Approximate values from a learned model for known or invented materials (not simulated directly).

Within ML-DFT-r2SCAN, a-SiO₂/a-HfO₂ (oxide layer: 50% Gd + 50% U) (remark: a learned potential made the glass; this method failed a lab check; the HfO2 is largely crystalline) is found to have a Vt shift of -0.23 V. a-SiO₂/a-HfO₂ (oxide layer: 75% W + 25% Zr) was studied in ML-DFT-r2SCAN (remark: a learned potential made the glass; this method failed a lab check; the HfO2 is largely crystalline), where its Vt shift equals -0.18 V. Within ML-DFT-r2SCAN, amorphous SiO2/HfO2 with an oxide layer of 50% Rb and 50% Ta (remark: a learned potential made the glass; this method failed a lab check; the HfO2 is largely crystalline) is found to have a Vt shift of -1.18 V. amorphous SiO2/HfO2 with an oxide layer of 75% Y and 25% Mn was studied in ML-DFT-r2SCAN (remark: a learned potential made the glass; this method failed a lab check; the HfO2 is largely crystalline), where its Vt shift equals -0.34 V. amorphous SiO2/HfO2 with an oxide layer of 50% Al and 50% Na was studied in ML-DFT-r2SCAN (remark: a learned potential made the glass; this method failed a lab check; the HfO2 is largely crystalline), where its Vt shift equals -0.85 V. Within ML-DFT-r2SCAN, a-SiO₂/a-HfO₂ (oxide layer: 50% La + 50% Ca) (remark: a learned potential made the glass; this method failed a lab check; the HfO2 is largely crystalline) is found to have a Vt shift of -0.80 V. a-SiO₂/a-HfO₂ (oxide layer: 75% Pm + 25% U) was studied in ML-DFT-r2SCAN (remark: a learned potential made the glass; this method failed a lab check; the HfO2 is largely crystalline), where its Vt shift equals -0.37 V. Within ML-DFT-r2SCAN, a-SiO₂/a-HfO₂ (oxide layer: 75% Be + 25% Sn) (remark: a learned potential made the glass; this method failed a lab check; the HfO2 is largely crystalline) is found to have a Vt shift of 0.06 V. Within ML-DFT-r2SCAN, the amorphous SiO₂/HfO₂ interface modified by a layer of actinium oxide (remark: a learned potential made the glass; this method failed a lab check; the HfO2 is largely crystalline) is found to have a Vt shift of -0.60 V. PoO_x-inserted amorphous SiO₂/HfO₂ at a cation dose of 10.9×10¹⁴ cm⁻² was studied in ML-DFT-r2SCAN (remark: a learned potential made the glass; this method failed a lab check; the HfO2 is largely crystalline), where its Vt shift equals -0.84 V. a-SiO₂/a-HfO₂ (oxide layer: 75% B + 25% Ge) was studied in ML-DFT-r2SCAN (remark: a learned potential made the glass; this method failed a lab check; the HfO2 is largely crystalline), where its Vt shift equals -0.15 V. Within ML-DFT-r2SCAN, amorphous SiO2/HfO2 with an oxide layer of 50% Cs and 50% Ti (remark: a learned potential made the glass; this method failed a lab check; the HfO2 is largely crystalline) is found to have a Vt shift of -1.13 V.